formula & symmetry & system & method & remark & result \\
\hline
Pb$_2$Nb$_5$Te$_2$ & I4/mmm, tetragonal & - & ML-DFT (r2SCAN) & - & shear elastic modulus 22 GPa \\
crystalline Rh3Ti on amorphous Al2O3 with 2 O/nm² between them & - & - & ML-DFT (r2SCAN) & a learned potential made the glass; this method failed a lab check & eWF 4.8 eV \\
InSbO$_4$ & Cmmm, orthorhombic & - & ML-DFT (PBEsol) & - & estimated E$_{gap}$ 0.7 eV \\
β-(Al$_x$Ga$_{1-x}$)$_2$O$_3$ (x = 0.75)/β-(Al$_x$Ga$_{1-x}$)$_2$O$_3$ (x = 0.625) interface (substrate: β-Al$_{0.5}$In$_{0.25}$Ga$_{1.25}$O$_3$($\bar{2}$01)) & - & - & an ML model of a dielectric-dependent hybrid + SOC & this method failed a lab check & conduction band offset of β-Al$_{1.25}$Ga$_{0.75}$O$_3$ with respect to β-Al$_{1.5}$Ga$_{0.5}$O$_3$ -0.2 eV \\
amorphous Si-Al-Ta-Sc-O-N (cation ratio Si:Al:Ta:Sc = 48:29:14:9, N/(N+O) = 0.2) & - & - & an ML model of a learned potential & - & dens. 3.6 g/cm^3 \\
Al$_2$SiO$_5$ & Pnma, orthorhombic & nitrogen substituting for oxygen (N$_{O}$) & ML-r2SCAN with HSE06 band edges & further charges may be stable & trap level E$_t$ − E$_v$ (0/-) 3.0 eV \\
Cs$_2$RbGeBiAu & Ima2, orthorhombic & - & ML-r2SCAN+rVV10 & - & ΔE$_f$ -0.4 eV/atom \\
CdAl4P4S & I-4 & N on Cd's site & ML-hybrid DFT (HSE06) & further charges may be stable & trap level E$_t$ − E$_v$ (0/-) 1.2 eV \\
FeY$_{11}$F$_{36}$ & P1, triclinic & - & ML-DFT (r2SCAN) & - & r2SCAN-calculated ε$_{inf}$ 2.6 \\
Ge (001) with a TaIr overlayer & - & - & ML-DFT (r2SCAN) & - & interfacial energy 1.1 J/m² \\
Ga$_3$Sr$_6$H$_4$IN$_{10}$ & Cmc2$_1$, orthorhombic & - & ML-r2SCAN+rVV10 & - & B$_0$ 60 GPa \\
HgK$_2$Te$_2$ & Ibam, orthorhombic & holmium substituting for mercury (Ho$_{Hg}$) & an ML model of the study of a defect (r2SCAN+rVV10, against HSE06's band edges, with one trapped carrier's self-interaction removed) & further charges may be stable & energy of formation of the defect with the Fermi energy at the gap centre, in the growth limit that favours it 1.0 eV \\
SbTeBe3 & P21/m & - & ML-r2SCAN+rVV10 & - & ΔE$_f$ 0.0 eV/atom \\
Ce$_2$SiP$_2$O$_2$ & Ibam, orthorhombic & (010) facet & ML-DFT (r2SCAN) & - & specific surface energy 0.7 J/m² \\
Bi$_4$HfIn$_4$ & I4/m, tetragonal & (001) facet & ML-r2SCAN+rVV10 & - & E$_{vac}$ − E$_F$ 4.1 eV \\
amorphous Si21Ga17Te62 & - & - & ML-r2SCAN+D3 & a learned potential made the glass & estimated band gap E$_g$ excluding band-tail states 1.3 eV \\